{"formula": "AgSbO₃–CaHf₀.₅Sn₀.₅O₃ heterointerface (substrate: GdScO₃(001))", "xc": "an ML model of a dielectric-dependent hybrid with spin–orbit coupling", "remark": "this method failed a lab check", "valence band offset E_v(AgSbO₃) − E_v(CaHf₀.₅Sn₀.₅O₃) [eV]": 1.23}
{"formula": "BaZr₀.₇₅Ti₀.₂₅O₃–Ca₀.₅Pb₀.₅TiO₃ heterointerface (substrate: PbSn₀.₅Ti₀.₅O₃(001))", "xc": "an ML model of a dielectric-dependent hybrid with spin–orbit coupling", "remark": "this method failed a lab check", "valence band offset E_v(BaZr₀.₇₅Ti₀.₂₅O₃) − E_v(Ca₀.₅Pb₀.₅TiO₃) [eV]": -1.46}
{"formula": "BaHf₀.₇₅Ge₀.₂₅O₃–CaSnO₃ heterointerface (substrate: NaNbO₃(001))", "xc": "an ML model of a dielectric-dependent hybrid with spin–orbit coupling", "remark": "this method failed a lab check", "valence band offset E_v(BaHf₀.₇₅Ge₀.₂₅O₃) − E_v(CaSnO₃) [eV]": 0.52}
{"formula": "PbSnO₃–SrHf₀.₅Sn₀.₅O₃ heterointerface (substrate: Ba₀.₅Sr₀.₅HfO₃(001))", "xc": "an ML model of a dielectric-dependent hybrid with spin–orbit coupling", "remark": "this method failed a lab check", "valence band offset E_v(PbSnO₃) − E_v(SrHf₀.₅Sn₀.₅O₃) [eV]": 1.06}
{"formula": "BiAlO₃–Sr₀.₅Ca₀.₅Sn₀.₂₅Ti₀.₇₅O₃ heterointerface (substrate: SrTiO₃(001))", "xc": "an ML model of a dielectric-dependent hybrid with spin–orbit coupling", "remark": "this method failed a lab check", "valence band offset E_v(BiAlO₃) − E_v(Sr₀.₅Ca₀.₅Sn₀.₂₅Ti₀.₇₅O₃) [eV]": 0.79}
{"formula": "BiScO3/LaAl0.5Sc0.5O3 on BiAl0.5Lu0.5O3(001)", "xc": "an ML model of a dielectric-dependent hybrid with spin–orbit coupling", "remark": "this method failed a lab check", "valence band offset E_v(BiScO₃) − E_v(LaAl₀.₅Sc₀.₅O₃) [eV]": 1.05}
{"formula": "SrHfO₃–NaTaO₃ heterointerface (substrate: BaSnO₃(001))", "xc": "an ML model of a dielectric-dependent hybrid with spin–orbit coupling", "remark": "this method failed a lab check", "valence band offset E_v(SrHfO₃) − E_v(NaTaO₃) [eV]": -0.50}
{"formula": "β-Ga₂O₃–β-Al₀.₂₅Ga₁.₇₅O₃ heterointerface (substrate: β-Al₁.₂₅In₀.₂₅Ga₀.₅O₃(001))", "xc": "an ML model of a dielectric-dependent hybrid with spin–orbit coupling", "remark": "this method failed a lab check", "valence band offset E_v(β-Ga₂O₃) − E_v(β-Al₀.₂₅Ga₁.₇₅O₃) [eV]": 0.00}
{"formula": "NaTaO3/Ba0.5Ca0.5ZrO3 on Ca0.5Pb0.5HfO3(001)", "xc": "an ML model of a dielectric-dependent hybrid with spin–orbit coupling", "remark": "this method failed a lab check", "valence band offset E_v(NaTaO₃) − E_v(Ba₀.₅Ca₀.₅ZrO₃) [eV]": 0.45}
{"formula": "BaSn0.25Ti0.75O3/BiIn0.25Lu0.75O3 on BaSnO3(001)", "xc": "an ML model of a dielectric-dependent hybrid with spin–orbit coupling", "remark": "this method failed a lab check", "valence band offset E_v(BaSn₀.₂₅Ti₀.₇₅O₃) − E_v(BiIn₀.₂₅Lu₀.₇₅O₃) [eV]": -0.87}
{"formula": "CaHf₀.₂₅Sn₀.₇₅O₃–LaAl₀.₅Y₀.₅O₃ heterointerface (substrate: PrScO₃(001))", "xc": "an ML model of a dielectric-dependent hybrid with spin–orbit coupling", "remark": "this method failed a lab check", "valence band offset E_v(CaHf₀.₂₅Sn₀.₇₅O₃) − E_v(LaAl₀.₅Y₀.₅O₃) [eV]": -0.66}
{"formula": "LaAl0.5In0.5O3/CaHf0.25Ti0.75O3 on CaZrO3(001)", "xc": "an ML model of a dielectric-dependent hybrid with spin–orbit coupling", "remark": "this method failed a lab check", "valence band offset E_v(LaAl₀.₅In₀.₅O₃) − E_v(CaHf₀.₂₅Ti₀.₇₅O₃) [eV]": -0.04}
{"formula": "β-Al₀.₅Ga₁.₅O₃–β-Al₀.₅In₀.₅GaO₃ heterointerface (substrate: β-Al₀.₇₅In₀.₅Ga₀.₇₅O₃(2̄01))", "xc": "an ML model of a dielectric-dependent hybrid with spin–orbit coupling", "remark": "this method failed a lab check", "valence band offset E_v(β-Al₀.₅Ga₁.₅O₃) − E_v(β-Al₀.₅In₀.₅GaO₃) [eV]": -0.29}
{"formula": "SrZr0.75Hf0.25O3/AgTa0.5Nb0.5O3 on Ba0.5Pb0.5Hf0.75Sn0.25O3(001)", "xc": "an ML model of a dielectric-dependent hybrid with spin–orbit coupling", "remark": "this method failed a lab check", "valence band offset E_v(SrZr₀.₇₅Hf₀.₂₅O₃) − E_v(AgTa₀.₅Nb₀.₅O₃) [eV]": -1.11}
{"formula": "β-AlGaO₃–β-In₀.₂₅Ga₁.₇₅O₃ heterointerface (substrate: β-Al₀.₂₅Ga₁.₇₅O₃(001))", "xc": "an ML model of a dielectric-dependent hybrid with spin–orbit coupling", "remark": "this method failed a lab check", "valence band offset E_v(β-AlGaO₃) − E_v(β-In₀.₂₅Ga₁.₇₅O₃) [eV]": -0.13}
{"formula": "PbTiO3/LaScO3 on SrTiO3(001)", "xc": "an ML model of a dielectric-dependent hybrid with spin–orbit coupling", "remark": "this method failed a lab check", "valence band offset E_v(PbTiO₃) − E_v(LaScO₃) [eV]": 1.06}
{"formula": "β-Al₁.₂₅Ga₀.₇₅O₃–β-Al₀.₇₅Ga₁.₂₅O₃ heterointerface (substrate: β-Al₀.₅Ga₁.₅O₃(001))", "xc": "an ML model of a dielectric-dependent hybrid with spin–orbit coupling", "remark": "this method failed a lab check", "valence band offset E_v(β-Al₁.₂₅Ga₀.₇₅O₃) − E_v(β-Al₀.₇₅Ga₁.₂₅O₃) [eV]": -0.13}
{"formula": "K₀.₅Na₀.₅TaO₃–Ba₀.₅Pb₀.₅ZrO₃ heterointerface (substrate: SrTiO₃(001))", "xc": "an ML model of a dielectric-dependent hybrid with spin–orbit coupling", "remark": "this method failed a lab check", "valence band offset E_v(K₀.₅Na₀.₅TaO₃) − E_v(Ba₀.₅Pb₀.₅ZrO₃) [eV]": -1.03}
{"formula": "BaHf₀.₅Sn₀.₅O₃–PbHf₀.₇₅Sn₀.₂₅O₃ heterointerface (substrate: Y₀.₅Bi₀.₅ScO₃(001))", "xc": "an ML model of a dielectric-dependent hybrid with spin–orbit coupling", "remark": "this method failed a lab check", "valence band offset E_v(BaHf₀.₅Sn₀.₅O₃) − E_v(PbHf₀.₇₅Sn₀.₂₅O₃) [eV]": -1.21}
{"formula": "NaNbO₃–BiScO₃ heterointerface (substrate: SrSnO₃(001))", "xc": "an ML model of a dielectric-dependent hybrid with spin–orbit coupling", "remark": "this method failed a lab check", "valence band offset E_v(NaNbO₃) − E_v(BiScO₃) [eV]": -0.50}
{"formula": "SrHfO₃–Ba₀.₅Pb₀.₅Hf₀.₇₅Ti₀.₂₅O₃ heterointerface (substrate: NdScO₃(001))", "xc": "an ML model of a dielectric-dependent hybrid with spin–orbit coupling", "remark": "this method failed a lab check", "valence band offset E_v(SrHfO₃) − E_v(Ba₀.₅Pb₀.₅Hf₀.₇₅Ti₀.₂₅O₃) [eV]": -1.04}
{"formula": "CaSnO₃–AgTa₀.₇₅Sb₀.₂₅O₃ heterointerface (substrate: LSAT(001))", "xc": "an ML model of a dielectric-dependent hybrid with spin–orbit coupling", "remark": "this method failed a lab check", "valence band offset E_v(CaSnO₃) − E_v(AgTa₀.₇₅Sb₀.₂₅O₃) [eV]": -1.29}
{"formula": "PbZr₀.₂₅Sn₀.₇₅O₃–LaScO₃ heterointerface (substrate: PrScO₃(001))", "xc": "an ML model of a dielectric-dependent hybrid with spin–orbit coupling", "remark": "this method failed a lab check", "valence band offset E_v(PbZr₀.₂₅Sn₀.₇₅O₃) − E_v(LaScO₃) [eV]": 0.58}
{"formula": "Sr₀.₅Pb₀.₅HfO₃–PbZr₀.₅Ti₀.₅O₃ heterointerface (substrate: PbZr₀.₅Ti₀.₅O₃(001))", "xc": "an ML model of a dielectric-dependent hybrid with spin–orbit coupling", "remark": "this method failed a lab check", "valence band offset E_v(Sr₀.₅Pb₀.₅HfO₃) − E_v(PbZr₀.₅Ti₀.₅O₃) [eV]": -0.03}